These calculated values have been blurred a little, so none is exact

Compound; Space group; Case; Functional; Remark; Association energy for (Sr_Hf-Ta_Hf)⁴⁻ formed from Sr_Hf²⁻ + Ta_Hf²⁻ (positive if bound) [eV]
HfO2; Pca21; Sr on Hf's site next to Ta on Hf's site; approximate HSE06; some electrons of Sr_Hf–Ta_Hf(-4) may be the host's own; -0.28